Provenance: each value below was estimated by a machine-learned model emulating the named method, and none was calculated or measured. Some random noise has been added.

The value we adopt for the ML-estimated HSE06 pairwise binding energy of ML MoS2 with the phosphorus-on-S substitution sitting right next to an extra tantalum atom on the monolayer (remark: all defects neutral) is 0.4 eV.
Based on ML-estimated HSE06, the binding energy (positive if they attract) (between neutral defects) for a niobium–zirconium defect pair (Nb_i–Zr_Ge) in diamond-cubic Ge is estimated at 1.24 eV.
If you need the segregation energy (negative when the best interface site is more stable than a site inside the semiconductor) for substitutional tin at the boundary between Ge(110) and a film of ZrSi (remark: an idealized interface), ML-estimated r²SCAN gives -0.68 eV.
Using ML-estimated r²SCAN, we find that the relaxed separation energy per unit area for the Sc(0001)/CrB-type VB(101) junction incorporating an amount of oxygen equivalent to 1.29 ML (remark: not checked against measurements) is 2.2 J/m².
Result for substitutional F on the Si site next to substitutional S on the Ge site in zinc-blende SiGe (ordered alloy), ML-estimated HSE06 level, binding energy (positive if they attract) (between neutral defects): 1.7 eV.
Density functional theory with ML-estimated HSE06 puts the pairing energy (positive = bound) for neutral pair from neutral constituents for a substitutional iron impurity at the silicon site adjacent to a substitutional sodium impurity at the germanium site in zinc-blende Si0.5Ge0.5 (compositionally ordered alloy) at 1.9 eV.
If ML-estimated r²SCAN is used for the RuAl(110)/ζ-Fe2N-type Mo2C(111) interface after the addition of hydrogen at 4.8 atoms per nm² (remark: not checked against measurements), the resulting impurity-modified work of separation is about 2.4 J/m².
When interstitial aluminum held at the vacancy-centred GaV cluster in Si (remark: all defects neutral) is treated with ML-estimated HSE06, the interstitial trapping energy is 5.3 eV.
